ML estimates (not first-principles results)

According to ML-DFT (r2SCAN), SrCr2BP (I4mm) has a Pugh's ductility index (B/G) of 1.37. According to ML-DFT (r2SCAN), GdSc3S6 (P21/m) (at 300 K) has a median relaxation time τ of the heat carriers of 8.1 ps. According to ML-hybrid DFT (HSE06), YPSe3S (P-1) has an estimated minimum direct energy gap of 2.19 eV. According to ML-r²SCAN+rVV10 shifted to the HSE06 gap, K3CeAc2S6 (C2/m) has an estimated absorption onset relative to the band gap of 0.547 eV. According to ML-r²SCAN+rVV10, Cs2CuGaCl6 (P1) has a theoretical density of 3.49 g/cc. At the ML-DFT (r2SCAN) level, Sr3Ca3Ga4 (Amm2) shows a C_abs/V of a small sphere in water (400–700 nm) of 35.7 μm²/μm³. At the ML-hybrid DFT (HSE06) level, an Al_Mg center in Cu2MgO4 (I4_1/a) (remark: further charges may be stable) shows a charge-state transition level (+/0) under the CBM of 0.10 eV. At the ML-DFT (r2SCAN) level, La15Mg8Zr2Rh14 (C2/m) shows a figure of merit ρλ along the optimal transport axis of 25.8 ×10⁻¹⁶ Ω m². At the ML-r²SCAN with spin–orbit coupling level, C3H8Bi4O2 (P2_1/c) shows an α (VB spin splitting) of 0.0000 eV Å. At the ML-r²SCAN+rVV10 level, SnCaZnBi2 (Pnma) shows an elastic modulus of 50 GPa. At the ML-r²SCAN+rVV10 level, Cd2Sn2SbP3 (C2) (at 300 K) shows a coherences' conductivity κ_C as a percentage of total lattice thermal conductivity of 0.7. According to ML-r²SCAN+rVV10, LiAg2YF6 (R3) has an E_coh of 4.59 eV per atom.